Predictions of a model fitted to DFT for possibly hypothetical materials (not calculations).

AgTi gate on a-HfO2, with 2 O/nm² at the interface; ML-DFT-r2SCAN (remark: a learned potential made the glass; this method failed a lab check); effective work function 3.7 eV
yttrium pyrogermanate (Y2Ge2O7) [P21/m], neutral V_{Ge} defect, under germanium-rich conditions; ML-DFT-r2SCAN; formation energy 9.3 eV
silicon carbide (SiC) [P63mc], Al_{C} defect; ML-DFT-r2SCAN (remark: further charges may be stable); transition level above valence band (0/-1) 2.0 eV
two-layer Ta3PbTe6 slab; ML-r2SCAN+rVV10 (remark: this method failed a lab check); work of separation 0.38 J/m²
MnScGaS4 [Pnma], interstitial H, in the growth that favours it most; ML-r2SCAN+rVV10 with HSE06 band edges (remark: further charges may be stable); formation energy with Fermi level in mid gap 1.5 eV
Cu2HgSe4Si [I-42m]; ML-DFT-HSE06; electronic permittivity 9
As6Ba3Ni20 [Fm-3m], (111)-oriented surface; ML-RPBE; adsorption energy of H by RPBE -0.5 eV
Nb3Ta gate on a-Al2O3, with 2 O/nm² at the interface; ML-DFT-r2SCAN (remark: a learned potential made the glass); unrelaxed work of separation 2.7 J/m²